{"formula": "Ba21LuBi28Pd29", "sg": "Immm", "xc": "ML-r2SCAN+rVV10", "states at Fermi level with spin-orbit coupling [per eV per atom]": 0.411}